Q: What does ML-r2SCAN give for paired Hf-on-Ni and Ni-on-Hf antisites in Al3 Hf2 Ni1 in No. 166 (charge: 0)?
A: The swap energy ΔE_swap for two nearby atoms is 2.08 eV.

Task: estimate the ML-r2SCAN+rVV10 result for Pnma barium iodide (001) on top of Pnma lanthanum indate (100) (remark: this method failed a lab check).
Answer: work of separation 0.70 J m-2

Task: estimate the ML-r2SCAN result for Ag1 Au1 Ga2 Sc4 in No. 166.
Answer: incompressibility 94 GPa

Task: estimate the ML model of a learned potential result for a-(Ga0.89Sc0.11)2O3.
Answer: mass density 4.24 g/cm3

Task: estimate the ML-r2SCAN result for Al4 Ge1 O8 in No. 12 (remark: without LO-TO splitting).
Answer: highest optical phonon frequency at Γ 907 cm⁻¹

Task: estimate the ML model of a dielectric-dependent hybrid + SOC result for a Ba0.5Ca0.5HfO3/silver tantalate heterostructure on a (001) SrTiO3 substrate (remark: this method failed a lab check).
Answer: band offset CBM(AgTaO3) − CBM(Ba0.5Ca0.5HfO3) -1.81 eV

Q: What does ML-HSE06+D3 give for ordered Ga0.5Al1.5S3 in No. 160?
A: The predicted E_gap is 2.80 eV.

Q: What does ML-r2SCAN+rVV10 give for Ir(001) on SrVO3(110) (cubic perovskite structure) (remark: this method failed a lab check)?
A: The work of separation is 1.80 J m-2.